Neural-network predictions for materials that may not exist (not first-principles results).

ML-r²SCAN, from the Fermi surface run on SrIrPtGe₂ (P4/nmm, No. 129) finished: directionally averaged Drude plasma energy = 4.18 eV
ML-r²SCAN with HSE06 band edges run on TbInO₃ (Pnma, No. 62), substitutional Y impurity at the Tb site, under the most favorable growth conditions for the defect (remark: further charges may be stable) finished: defect formation energy at mid-gap = 0.16 eV
ML-r2SCAN run on Y6Zn3Al (P21/m) finished: formation enthalpy = -0.30 eV/atom
ML-r²SCAN with HSE06's shift run on melt-quenched amorphous titanium tantalum zirconium oxide (Ti₀.₈₅Ta₀.₁₂Zr₀.₀₃O₂.₀₆) (remark: a learned potential made the glass; this method failed a lab check) finished: predicted E_Tauc = 4.05 eV